U4IrC3 in P63/mmc, no. 194; ML-r2SCAN meta-GGA; predicted band gap 0.00 eV
SrZnAsF in P4/nmm, no. 129, sulfur on the fluorine site (SF); ML-HSE06 hybrid DFT (remark: further charges may be stable); transition level above valence band (0/-1) 0.19 eV
Ca6SiO8 in Fm-3m; ML-r2SCAN meta-GGA; predicted band gap 3.79 eV
ordered ScSe0.25S0.75(001) in Cmmm, no. 65; ML-vdW-DF3-opt2; surface energy 0.88 J/m2
LaNi2Zr3 in Cmcm, no. 63; ML-r2SCAN meta-GGA; formation energy -0.23 eV/atom
K2NaErCl6 in Fm-3m; ML-r²SCAN+rVV10; mean electron effective mass 1.37 m_e
Ca4Al2Si2O11 in C2, no. 5; ML-r2SCAN meta-GGA (remark: without LO-TO splitting); highest zone-center phonon frequency 1032 cm-1
a-Ge32Si9Te45Se14; ML-r²SCAN+D3 (remark: a learned potential made the glass); formation energy -0.01 eV/atom
Na2Zr6P3Te6 in C2/m, (001) surface; ML-r²SCAN+rVV10; surface energy 0.41 J/m2
Sn4TeSe3 in Pm; ML-r²SCAN+rVV10; mean electron effective mass 0.261 m_e
ordered W2.5Mo0.5Co2 in P4/mmm, no. 123; ML-r2SCAN meta-GGA; plasma frequency 4.51 eV
BaCa2Ga4Pt2 in I4/mmm, no. 139; ML-r2SCAN meta-GGA; plasma frequency 3.84 eV
amorphous Ge22Si15In16S47; ML-r²SCAN+D3 (remark: a learned potential made the glass); formation energy -0.34 eV/atom
Li6Mg2ZnSi3Te12 in Pc; ML-HSE06 hybrid DFT; predicted band gap 2.51 eV
C13H14N3O4P in C2, no. 5; ML-r²SCAN+rVV10; shear modulus 5.9 GPa
SrF2(111) (Fm-3m) with a LaZn5(0001) (P6/mmm) overlayer, coincidence cell 2; ML-r²SCAN+rVV10 with HSE06 band edges (remark: this method failed a lab check); electron barrier 2.52 eV
LiSrCl3 in Pm-3m; ML-r2SCAN meta-GGA; mean electron effective mass 0.51 m_e
Ca16Al3Bi4Pt9 in P63/mmc, no. 194; ML-r2SCAN meta-GGA; phonon-limited resistivity at 300 K 96 μΩ cm
InGaS in P3m1, no. 156; ML-r2SCAN meta-GGA; phonon-limited resistivity at 300 K 41.4 μΩ cm
C6H12FeN8O8 in P-1, no. 2; ML-r²SCAN and HSE06; electronic permittivity 3.02
Ta12Os8C11(10-10) in P-3, no. 147; ML-r2SCAN meta-GGA; surface energy 2.73 J/m2
HfGa3Pd8Rh in P-62m, (0001) surface; ML-r2SCAN meta-GGA; work function 4.56 eV
Hf5Sn2(31-1) in C2/m, no. 12; ML-RPBE; adsorption energy of H by RPBE -1.08 eV
Hg0.125Cd0.875Te/Hg0.5Zn0.5Te on CdTe(001); ML-HSE06 + spin-orbit coupling (remark: this method failed a lab check); hole barrier from the first layer into the second -0.27 eV